# Learned estimates of DFT results for known or invented materials

| compound | space group | system | method | remark | result |
|---|---|---|---|---|---|
| Ru3Zn | P6_3/mmc, #194 | - | ML-r²SCAN | - | E_form 0.1 eV per atom |
| W3Cu on amorphous Al2O3 | - | - | ML-r²SCAN | a learned potential made the glass; this method failed a lab check | eWF 4.1 eV |
| BeMgSn2As4 | I-4 | V on Mg's site | ML-DD-RSH-CAM | further charges may be stable | ε(0/1-) − E_v 1.4 eV |
| NaAlB14(211) | Imma, #74 | from the bulk band edges | ML-HSE | - | ionization potential (IP) 5.3 eV |
| Zr3CeC2N2(01-18) | R-3m, #166 | - | ML-RPBE | - | OH adsorption energy (RPBE) -1.1 eV |
| ordered Mg0.5Cd0.5S | R-3, #148 | point defect V_Mg | ML-HSE | further charges may be stable | ε(0/1-) − E_v 1.3 eV |
| amorphous B40H40C20 at 2.160 g/cm³ | - | - | ML-r2SCAN+rVV10 | a learned potential made the glass | Young's modulus E 262 GPa |
| Mo2ReSi(101) | P4_2/mmc, #131 | - | ML-RPBE | - | CH3 adsorption energy (RPBE) 0.2 eV |
| CoAlO3(0001) | R-3, #148 | - | ML-r²SCAN | - | ionization potential (IP) 5.7 eV |
| CsSrSb | P4/nmm | O on Sb's site | ML-r2SCAN+rVV10 with HSE06 band edges | further charges may be stable | ε(1+/0) − E_v 1.3 eV |
| Zr12Si5N8 | P-62m | (0001) surface | ML-r²SCAN | - | electron work function 4.8 eV |
| cubic LuS(100)/tetragonal Ba2SnO4(001) stack | - | - | ML-r2SCAN+rVV10 with HSE06 band edges | this method failed a lab check | barrier height Φ_Bn 0.0 eV |